These calculated values have been blurred a little, so none is exact

{"compound": "diamond-cubic Ge", "space_group": "Fd-3m", "system": "first-neighbour pair formed by one O atom in an interstitial position and the N_Ge substitutional defect", "method": "approximate HSE06", "complex binding energy for total charge 0 [eV]": 1.12}
{"compound": "diamond", "system": "Al on C's site next to As on C's site", "method": "approximate HSE06", "binding energy, neutral complex from neutral partners [eV]": 3.72}
{"compound": "monoclinic ZrO2", "space_group": "P21/c", "system": "N replacing an O atom paired with Ti on the Zr site", "method": "approximate HSE06", "binding energy for all-neutral constituents [eV]": 0.46}
{"compound": "diamond cubic Si", "system": "Ga on Si's site next to Sn on Si's site", "method": "approximate HSE06", "Fermi-level-dependent binding energy at mid-gap [eV]": 0.06}
{"compound": "wurtzite GaN", "system": "F occupying one N site in the first coordination shell of C on the N sublattice", "method": "approximate HSE06", "E_B (neutral) [eV]": 1.98}
{"compound": "α-Al2O3", "system": "N at an O site paired with interstitial Cu", "method": "approximate HSE06", "remark": "the host may rearrange around N_O–Cu_i(-2); the host may rearrange around Cu_i(-1)", "reaction energy gain for N_O(-1) + Cu_i(-1) → N_O–Cu_i(-2) [eV]": 0.31}
{"compound": "zinc-blende GaAs", "system": "substitutional Ga on the As site as a nearest neighbour of the Cu-on-Ga substitution", "method": "approximate HSE06", "remark": "Cu_Ga–Ga_As(+2) can rearrange into a lower defect; Cu_Ga–Ga_As can rearrange into a lower defect", "binding energy (positive if they attract) (Cu_Ga(0) + Ga_As(+1) + h⁺ → Cu_Ga–Ga_As(+2)) [eV]": 2.53}
{"compound": "3C-SiC", "system": "vacancy left by a missing Si atom immediately neighbouring the V_Si defect", "method": "approximate HSE06", "remark": "v_Si–v_Si(0) can rearrange into a lower defect; v_Si can rearrange into a lower defect", "binding energy (Fermi level at mid-gap) [eV]": 0.34}
{"compound": "monoclinic HfO2", "system": "1NN complex of an extra F atom between lattice sites with a single C atom replacing O", "method": "approximate HSE06", "remark": "C_O–F_i can rearrange into a lower defect; F_i can rearrange into a lower defect", "pair binding energy for a Fermi level at the conduction band's bottom [eV]": -0.12}
{"compound": "α-quartz SiO2", "system": "single F interstitial and one Al atom in place of a host Si atom on neighbouring sites", "method": "approximate HSE06", "remark": "Al_Si–F_i can rearrange into a lower defect; F_i can rearrange into a lower defect", "binding energy of the -1 complex [eV]": 0.34}
{"compound": "rock-salt MgO", "system": "Sc occupying one Mg site and Ti at a site normally held by Mg on neighbouring sites", "method": "approximate HSE06", "fixed-charge binding energy (q = +1) [eV]": 0.58}
{"compound": "crystalline InGaZnO4, with Ga and Zn ordered in rows", "system": "Hf_In-F_i complex", "method": "approximate HSE06", "remark": "Hf_In–F_i can rearrange into a lower defect; F_i can rearrange into a lower defect", "binding energy (Fermi level at mid-gap) [eV]": 0.57}